The following values are all machine-learning estimates of the named functional's results, rather than calculations or measurements. Some random noise has been added.

With estimated r²SCAN, the segregation energy per atom (most stable interface position minus a position inside the semiconductor) for tantalum disulfide (relaxed from COD 9007815) on silicon(001) with substitutional Sn on the Si site at the interface (remark: an idealized interface) is -0.2 eV.
For substitutional vanadium neighboring a N interstitial defect in α-Ge, the E_b (> 0 is attractive) for neutral pair from neutral constituents at the estimated HSE06 level of theory is 2.9 eV.
For gold(001) in contact with β-gallia-type gallium oxide (010) across an interface containing 10.2 Cl atoms per square nanometre (remark: this method failed a lab check: a work of adhesion's change between two substrates), the relaxed work of adhesion expected from estimated r²SCAN+rVV10 is 0.7 J m⁻².
If you need the Eb (neutral defects, positive means attraction) for the complex formed by Hf on the W site and a Ru interstitial (Hf_{W}–Ru_{i}) in 2H-tungsten diselenide, estimated HSE06 gives 1.66 eV.
[estimated r²SCAN+rVV10] The interfacial work of separation (both surfaces relaxed, impurity retained by the one that binds it more strongly) for cobalt(0001)/TiO2-ended strontium titanate (001) with C impurities at 1.4e15 cm⁻² between film and substrate (remark: this method failed a lab check: a work of adhesion's change between two substrates) is 0.6 J m⁻².
